Surrogate-model predictions:

ML-r2SCAN+rVV10 with HSE06 band edges run on rhombohedral BiAlO3(11-20) on a cubic GeTe(100) substrate finished: barrier height for holes going from BiAlO3 to GeTe = -3.46 eV
ML-r2SCAN+rVV10 with HSE06 band edges run on anti-Ruddlesden–Popper Ca4Bi2O(001) on a rhombohedral PrAlO3(10-14) substrate (remark: 4f levels left out) finished: barrier height for holes going from Ca4Bi2O to PrAlO3 = 4.47 eV
ML-r2SCAN+rVV10 with HSE06 band edges run on orthorhombic BaB2Se6(001) on an orthorhombic PbZrO3(001) substrate finished: barrier height for holes going from BaB2Se6 to PbZrO3 = 0.18 eV
ML-r2SCAN+rVV10 with HSE06 band edges run on Fm-3m LiF(100) on Pm-3m CsPbBr3(100) finished: barrier height for holes going from LiF to CsPbBr3 = -4.62 eV
ML-r2SCAN+rVV10 with HSE06 band edges run on rock-salt NaI(100) on an orthorhombic RuSb2(110) substrate finished: barrier height for holes going from NaI to RuSb2 = -1.47 eV
ML-r2SCAN+rVV10 with HSE06 band edges run on orthorhombic BaTiO3(010) on an orthorhombic MgSiN2(100) substrate finished: barrier height for holes going from BaTiO3 to MgSiN2 = -1.80 eV
ML-r2SCAN+rVV10 with HSE06 band edges run on monoclinic V2O5(001) on a trigonal BaMg2P2(10-11) substrate finished: barrier height for holes going from V2O5 to BaMg2P2 = -2.32 eV
ML-r2SCAN+rVV10 with HSE06 band edges run on Immm Rb2PtS2(001) on C2/m Ga2O3(100) finished: barrier height for holes going from Rb2PtS2 to Ga2O3 = 3.76 eV
ML-r2SCAN+rVV10 with HSE06 band edges run on C2/m BiSe2(10-1) on Cmcm YBO3(100) finished: barrier height for holes going from BiSe2 to YBO3 = 2.64 eV
ML-r2SCAN+rVV10 with HSE06 band edges run on orthorhombic La2TiO5(001) on a trigonal La2O3(0001) substrate, lattice match 2 finished: barrier height for holes going from La2TiO5 to La2O3 = -0.43 eV
ML-r2SCAN+rVV10 with HSE06 band edges run on rhombohedral InF3(01-12) on a rhombohedral AlF3(11-20) substrate finished: barrier height for holes going from InF3 to AlF3 = 0.67 eV
ML-r2SCAN+rVV10 with HSE06 band edges run on tetragonal InGaSb2(001) [zincblende (100)] on a cubic Si(110) substrate, lattice match 4 finished: barrier height for holes going from InGaSb2 to Si = 0.47 eV